ML estimates for known or invented materials (not first-principles results)

Calculations on an a-Si0.7Zr0.3O2 gate dielectric on InGaAs2 with ML-r2SCAN with hybrid band edges (remark: a learned potential made the glass; this method failed a lab check) yield an electron barrier of 3.90 eV.